Estimates from a network trained on simulations for known or invented materials:

According to ML-DFT (r2SCAN), orthorhombic CaBa3Si4Sb8 (Pna21) (at 300 K) has a heat-capacity-weighted anharmonic phonon linewidth as a percentage of frequency of 2.28.